Rough figures, taken from calculations and perturbed at random

Calculations on Si substituting for B with a single N atom replacing B as its nearest neighbour in h-BN in P63/mmc with approximate HSE06 (remark: the host may rearrange around N_B–Si_B(0); the host may rearrange around N_B–Si_B(-1)) yield a transition level below conduction band (0/-1) of 1.94 eV.
Calculations on the C_i-O_i complex in 4H-SiC with approximate HSE06 yield a reaction energy gain for C_i(0) + O_i(-2) → C_i–O_i(-2) of 1.7 eV.
With approximate HSE06, we obtain for the Al_Si-Sn_Si complex in α-quartz SiO2 a binding energy (positive if they attract) (Al_Si(0) + Sn_Si(0) → Al_Si–Sn_Si(0)) of 0.33 eV.
With approximate hybrid DFT (HSE06), we obtain for interstitial vanadium diffusion in zirconia in P2_1/c (monoclinic, q = +2, unpaired electrons: 3) an E_mig along [1 0 1] of 2.29 eV.
Calculations on the Ta_Hf substitutional defect paired with Al occupying one Zr site at nearest-neighbour distance in HfZrO4 in Pc (an ordered alloy) with approximate HSE06 (remark: some electrons of Al_Zr–Ta_Hf(-4) may be the host's own; some electrons of Al_Zr–Ta_Hf(-5) may be the host's own; Al_Zr–Ta_Hf(-5) may not be converged) yield a thermodynamic -4/-5 level above the valence band of 5.16 eV.
With approximate HSE06, we obtain for the oxygen vacancy in bixbyite In2O3 in Ia-3 (remark: at or just beyond a band edge in HSE06) a transition level above valence band (+1/0) of 2.68 eV.
With approximate HSE06, we obtain for the first-neighbour pair formed by a single Ca atom replacing Ga and substitutional Sc on the Ga site in alpha-GaN a charge transition level (0/-1) below the conduction band minimum of 2.83 eV.
With approximate HSE06, we obtain for the H interstitial and the Cu-on-Zn substitution side by side in wurtzite ZnO in P63mc a fixed-charge binding energy for Cu_Zn(0) + H_i(+1) + e⁻ → Cu_Zn–H_i(0) of 1.15 eV.